Predictions of a model fitted to DFT for materials that may not exist (not first-principles results).

## I4/mcm W5Si3(110) on an I4_1/a SrWO4(001) substrate
ML-r2SCAN+rVV10 results
shortest distance across: 1.97 Å

## NiMg2TeO6 (No. 148)
ML-r2SCAN+U results
largest atomic moment: 1.72 μB

## GaCsOF2 (No. 57)
ML-r2SCAN meta-GGA results
cohesive energy: 4.28 eV/atom

## UTl2I2F4 (No. 139)
ML-r2SCAN+U shifted to the HSE06 gap results
Abbe number: 23.2

## SnGeTeSe (No. 26)
ML-r2SCAN meta-GGA results
hole Frohlich coupling: 0.38

## Sc-Ti-Pt compound Sc5Ti4Pt (No. 123)
ML-r2SCAN meta-GGA results
absorption of a small sphere in water (700 to 1350 nm): 5.69 μm²/μm³

## barium platinum indium germanide (Ba2Pt4InGe3) (No. 115)
ML-r2SCAN meta-GGA results
reflectance (650 nm): 60.8 %

## actinium indium sulfide (AcIn3S6) (No. 11), at 300 K
ML-r2SCAN meta-GGA results
tunnelling percent of conductivity: 21.4

## Ta5WCrC5 (Cm)
ML-r2SCAN meta-GGA results
lead of parallel spins over the best other order: -24 meV per magnetic atom

## potassium zinc chloride (K3ZnCl5) (No. 140)
ML-r2SCAN+rVV10 results
electron density of states mass: 0.46 m_e

## barium silver tin antimonide (Ba2Ag4SnSb3) (No. 115)
ML-r2SCAN+rVV10 results
interband ε2 (1 eV): 16.4

## W5Zr7 (C2/m)
ML-r2SCAN meta-GGA results
reflectance (450 nm): 52.0 %

## Fm-3m LaMg3(111) on Pmc21 AlInN2(110) [wurtzite (10-10)]
ML-r2SCAN+rVV10 with HSE06 band edges results
remark: this method failed a lab check
hole barrier: 2.14 eV

## strontium beryllium oxide (SrBe2O3) (No. 189)
ML-HSE06 hybrid DFT results
volume: 11.0 Å³ per atom

## CoAs2O6 (P-31m)
ML-r2SCAN+U results
predicted least direct gap: 3.23 eV

## Rh-Au-Zn compound RhAu3Zn4 (No. 123)
ML-r2SCAN meta-GGA results
mean interband ε2 from 800 to 2500 nm: 45.4

## RbGe3AsP2 (No. 26)
ML-r2SCAN meta-GGA results
electron mass (along c): 0.44 m_e

## InGaSb (In content 18.75%)/ZnSSe (Se content 87.5%) heterojunction, strained to GaAs (001)
ML-HSE06+SOC results
predicted first layer's gap: 0.348 eV

## In2Ga2FeBi2B (Fm-3m)
ML-r2SCAN meta-GGA results
largest atomic moment: 2.52 μB

## NaNi2Sn2PO9 (P21/c)
ML-r2SCAN+U results
Curie Weiss temperature: -29 K

## yttrium chromium iridium oxide (Y8Cr7IrO24) (No. 225)
ML-r2SCAN+rVV10 results
volume: 11.2 Å³ per atom

## Bi6SiSe4 (No. 63)
ML-r2SCAN meta-GGA results
interband ε2 (1 eV): 24.2

## palladium manganese chloride (PdMnCl5) (No. 15)
ML-r2SCAN+U+rVV10 results
net moment: 0.005 μB per atom

## zirconium nickel tin nitride (Zr2Ni2SnN) (No. 122)
ML-r2SCAN meta-GGA results
absorption of a small sphere in water (700 to 1350 nm): 4.84 μm²/μm³